Estimated by a model fitted to DFT

| formula | theory | remark | ideal work of separation (W_sep) [J m-2] |
|---|---|---|---|
| P63/mmc BaAgP(0001) on I4/mmm Dy2O2Te(103) | ML-estimated r2SCAN+rVV10 | - | 0.58 |
| film of CsCl-type NdHg(100) on fcc Au(111) | ML-estimated r2SCAN+rVV10 | - | 2.88 |
| Pnma Cr3C2(001) on Pa-3 CuS2(110) | ML-estimated r2SCAN+rVV10 | - | 3.67 |
| film of D022 NbGa3(001) on CsCl-type HoHg(100) | ML-estimated r2SCAN+rVV10 | - | 3.01 |
| film of trigonal PtS2(0001) on orthorhombic LaOS(110) | ML-estimated r2SCAN+rVV10 | - | 0.51 |
| film of orthorhombic PtSi(011) on rhombohedral Zr3O(10-11) | ML-estimated r2SCAN+rVV10 | - | 3.53 |
| film of tetragonal NbPd3(001) on trigonal ZrSe2(0001) | ML-estimated r2SCAN+rVV10 | this method failed a lab check: work of separation | 1.49 |
| film of rhombohedral BiFeO3(11-20) on rock-salt NaI(110) | ML-estimated r2SCAN+rVV10 | - | 0.6 |
| film of tetragonal InGaSb2(100) [zincblende (110)] on chalcopyrite AgInTe2(110) | ML-estimated r2SCAN+rVV10 | - | 0.98 |
| film of hexagonal AuSn(10-10) on tetragonal ZrSiS(001) | ML-estimated r2SCAN+rVV10 | - | 0.57 |
| film of orthorhombic W2C(010) on fcc Cu(110) | ML-estimated r2SCAN+rVV10 | - | 3.71 |
| film of rhombohedral ZnSnF6(01-12) on rhombohedral NaHF2(11-20) | ML-estimated r2SCAN+rVV10 | - | 0.79 |